{"compound": "V-doped Pt at 550 K", "method": "ML-r2SCAN", "free energy of solute segregation to grain boundaries [eV]": 0.00}